# Machine-learning estimates for possibly hypothetical materials (not calculations)

ML-r2SCAN run on Zr solute in Ru at 650 K finished: free energy of solute segregation to grain boundaries = -0.6 eV
ML-r2SCAN run on Ca impurity in HCP Co at T = 600 K finished: free energy of solute segregation to grain boundaries = -1.4 eV
ML-r2SCAN run on O solute in Al at 650 K finished: free energy of solute segregation to grain boundaries = -0.3 eV
ML-r2SCAN run on N solute in Ti at 550 K finished: free energy of solute segregation to grain boundaries = -0.1 eV
ML-r2SCAN run on P in Mo at 900 K finished: free energy of solute segregation to grain boundaries = -1.8 eV
ML-r2SCAN run on Cd solute in Pd at 600 K finished: free energy of solute segregation to grain boundaries = -0.1 eV
ML-r2SCAN run on Nb solute in Al at 700 K finished: free energy of solute segregation to grain boundaries = -0.4 eV
ML-r2SCAN run on H in Al at 550 K finished: free energy of solute segregation to grain boundaries = -0.2 eV
ML-r2SCAN run on Ca solute in Cu at 750 K finished: free energy of solute segregation to grain boundaries = -1.3 eV
ML-r2SCAN run on Se solute in Al at 750 K finished: free energy of solute segregation to grain boundaries = -0.9 eV
ML-r2SCAN run on Fe solute in Ti at 600 K finished: free energy of solute segregation to grain boundaries = -0.4 eV
ML-r2SCAN run on Te solute in Cu at 650 K finished: free energy of solute segregation to grain boundaries = -0.9 eV
ML-r2SCAN run on Nb impurity in HCP Co at T = 600 K finished: free energy of solute segregation to grain boundaries = -0.5 eV
ML-r2SCAN run on Ru in Al at 550 K finished: free energy of solute segregation to grain boundaries = -0.5 eV
ML-r2SCAN run on Pd in Al at 800 K finished: free energy of solute segregation to grain boundaries = -0.4 eV
ML-r2SCAN run on Ti solute in Ta at 850 K finished: free energy of solute segregation to grain boundaries = -0.4 eV
ML-r2SCAN run on C in Rh at 500 K finished: free energy of solute segregation to grain boundaries = -0.8 eV
ML-r2SCAN run on Mg solute in Ag at 550 K finished: free energy of solute segregation to grain boundaries = -0.1 eV
ML-r2SCAN run on I solute in Ag at 800 K finished: free energy of solute segregation to grain boundaries = -0.6 eV
ML-r2SCAN run on Os solute in Mo at 600 K finished: free energy of solute segregation to grain boundaries = -0.9 eV
ML-r2SCAN run on Zn solute in Pt at 750 K finished: free energy of solute segregation to grain boundaries = 0.0 eV
ML-r2SCAN run on I in Cu at 450 K finished: free energy of solute segregation to grain boundaries = -1.3 eV
ML-r2SCAN run on N in Cu at 450 K finished: free energy of solute segregation to grain boundaries = -0.7 eV
ML-r2SCAN run on Ti solute in Ni at 400 K finished: free energy of solute segregation to grain boundaries = -0.4 eV